Machine-learning estimates, not calculations

estimated r2SCAN+rVV10 predicts that cubic LaTe(100)/cubic ScAuSn(100) (remark: this method failed a lab check: work of separation) has a W$_{sep}$ of 1.58 J/m^2.

estimated r2SCAN+rVV10 gives Pm-3m AuZn(110) on P4/mmm NbIr(101) a W$_{sep}$ of 3.21 J/m^2.